# Properties predicted by machine learning

compound; symmetry; method; rigidity modulus [GPa]
AlGaBiTePd₁₃; P4mm, tetragonal; ML-DFT-r2SCAN; 45.8
Mn₄GeSe₂; P3̄m1, trigonal; ML-DFT-r2SCAN; 11.3